compound & symmetry & system & functional & IP [eV] \\
\hline
ScAlSe3 & R-3m & (02-21) surface & ML-DFT-r2SCAN & 6.11 \\